ML-r2SCAN gives Sc6As4C3N9Cl11 [I4mm] a m$_h$* of 2.42 m_0. ML-r²SCAN+U gives Sr$_9$Ni$_7$O$_{21}$ [P1] a m$_h$* of 22.0 m_0. ML-r²SCAN+rVV10 gives CsPbAsSe$_3$ [P2$_1$/c] a m$_h$* of 1.74 m_0. ML-r2SCAN gives NaLi$_6$MoO$_6$ [R$\bar{3}$m] a m$_h$* of 13.1 m_0. ML-r2SCAN gives Ba2RhNbO6 [Fm-3m] a m$_h$* of 2.63 m_0. ML-r²SCAN+rVV10, averaged at 300 K gives Mg$_5$Be$_2$S$_7$ [I4/mmm] an average hole effective mass of 1.14 m_0. ML-r²SCAN+U gives Cd$_2$SrTa$_2$S$_8$ [C2/c] a m$_h$* of 2.94 m_0. ML-r²SCAN+rVV10 gives CsAgBr$_2$ [P$\bar{1}$] a m$_h$* of 2.75 m_0. ML-r2SCAN gives NaAlW2O8 [C2/c] a m$_h$* of 6.3 m_0. ML-r²SCAN+rVV10 predicts that Magnus' green salt (Pt(NH$_3$)$_2$Cl$_2$) has a m$_h$* of 1.16 m_0. ML-r²SCAN+rVV10 gives BaThBr6 [C2/c] a m$_h$* of 3.04 m_0. ML-r²SCAN+rVV10 predicts that Ca4Cd6SbI10F5 [P-1] has a m$_h$* of 1.33 m_0.